Task: estimate the ML-r²SCAN result for Mn₄FeB₅ (manganese iron boride) [Pnma].
Answer: αV/3 at 300 K 7.7 ppm/°C

Task: estimate the ML model of a learned potential result for glassy Si₂₁Sb₁₀Se₆₉ (at.%).
Answer: ρ_mass 3.73 g cm⁻³

Q: What does ML-r²SCAN give for Hf₂GaGe (hafnium gallium germanide) [I4₁md]?
A: The bulk elastic modulus is 136 GPa.

Task: estimate the ML-r2SCAN+rVV10 result for Ru₄H₃BC₁₂O₁₂ [Cm].
Answer: hole mass 16.2 m0